Estimates, from a fitted model

For each compound: ML-estimated a-axis lattice constant [Å]; ML-estimated hardness [GPa]; ML-estimated thermal conductivity [W/(m K)]; ML-estimated modulus of rigidity [gigapascals]; ML-estimated energy of formation [eV/atom]
La1.75Tb0.25NiO4.13 (I4/mmm) is 4.189 6.7 2.4 69 -3.0
Gd5P3 (P63/mcm) is 8.46 3.82 3.1 39.8 -1.4
Li0.25Na0.75NiO2 (R-3m) is 3.244 7.6 5.6 56 -1.5
tetragonal F0.2H1.8Mg (P4_2/mnm) is 4.755 3.49 7.8 35.7 -0.59
rhombohedral Si4P3 (R-3m) is 6.159 8.1 17 52 -0.23
cubic MnCoGdSn intermetallic (Fm-3m) is 6.80 4.63 10 53 -0.40
cubic Mn5B2Ca5 (F-43m) is 8.67 3.24 3.4 26.3 -0.12
tetragonal YbMn10Mo2 intermetallic (I4/mmm) is 7.36 6.5 4.6 71 -0.06